ML estimates (not first-principles results)

Calculations on YMgCu2 intermetallic (Fmmm) with ML-DFT (r2SCAN) yield a bulk resistivity at room temperature of 23.9 μΩ cm.